According to ML-r2SCAN, the (201) facet of B2Ni9Pt6Si4 [C2/c] has a work function Φ of 5.05 eV.
According to ML-r2SCANh, As2O3 [C2] has a high-frequency relative permittivity of 3.44.
At the ML-r2SCAN level, the (10-2) surface of KNaCuP [P21/m] shows an ionisation energy of 1.96 eV.
According to ML-r2SCAN+rVV10, CuPb3Te4 [Cmmm] has an incompressibility of 49.6 GPa.
According to ML-HSE06, As on Te's site in Cu2CdSiTeSe3 [Cm] (remark: further charges may be stable) has an ε(0/-1) − E_v of 0.30 eV.
According to ML-r2SCAN, Co2Y [Fd-3m] (remark: without LO-TO splitting) has a highest Γ-point phonon frequency of 242 1/cm.
At the ML-r2SCAN+rVV10 level, the Cd(10-10)/ML BiOCl junction shows an unrelaxed separation energy per unit area of 0.27 J m⁻².
According to ML-HSE06, Cu2ZnSiTe2S2 [C2] has a high-frequency relative permittivity of 7.61.
According to ML-r2SCAN+U, C2CoKO6 [P63mc] has a shear modulus of elasticity of 31.3 GPa.
At the ML-r2SCAN with HSE06's shift level, amorphous Si-Sn-O-N (cation ratio Si:Sn = 67:33, N/(N+O) = 0.31) (remark: a learned potential made the glass; this method failed a lab check) shows a predicted optical gap E_opt from Tauc extrapolation of 3.59 eV.
According to ML-r2SCAN+rVV10, the (010) surface of VAsIrO7 [P1] has a work function Φ of 6.93 eV.
At the ML-r2SCAN level, CsCaBe2(BO3)2F [P-31c] shows a static dielectric constant ε_0 of 7.1.
According to ML-r2SCAN, the (10-3) facet of CaGe3HfO9 [P-1] has an ionisation energy of 7.02 eV.
At the ML-HSE06 level, Cd3CuSe2Te2 [P2/m] shows a predicted band gap of 0.00 eV.
At the ML-PBE0 level, Cu on the Hf site in HfO2 [P21/c] (remark: further charges may be stable) shows an ε(0/-1) − E_v of 1.29 eV.
At the ML-r2SCAN+D3 level, amorphous Sb12Ga6S59Te23 (remark: a learned potential made the glass) shows a ΔE_form of -0.08 eV/atom.
According to ML-r2SCAN, amorphous Ta52Bi26Lu22 oxide (remark: a learned potential made the glass) has a static relative permittivity of 20.4.
At the ML-r2SCAN level, the (101) facet of Ge3Re12Ta8Ti2 [I4/m] shows a specific surface energy of 3.00 J m⁻².
According to ML-r2SCAN, Ca2CuIn [Fmmm] has a predicted band gap of 0.00 eV.
According to ML-r2SCAN with HSE06 band edges, ZrOs2 deposited on 6H-SiC(0001) (remark: this method failed a lab check) has a φ_Bn of 0.79 eV.
According to ML-r2SCAN+rVV10, amorphous aluminum indium oxide (In/(Al+In) = 0.48) (remark: a learned potential made the glass) has a density ρ of 5.10 g/cm3.
At the ML-r2SCAN+rVV10 level, amorphous ZrAlCaOx (Zr:Al:Ca = 46:44:10) (remark: a learned potential made the glass) shows a per-atom formation energy of -3.46 eV/atom.
According to ML-r2SCAN+rVV10, R-3 ZnSnF6(01-12) on Pm-3m BaSnO3(110), fit 3 (remark: this method failed a lab check) has a work of separation W_sep of 1.58 J m⁻².
At the ML-PBE0 level, C14H21NO2S [P1] (remark: without LO-TO splitting) shows a highest Γ-point phonon frequency of 3188 1/cm.